Within ML-r2SCAN, HfIr6Sn4 [P-6m2] is found to have a reflectance (λ = 450 nm) of 47 %.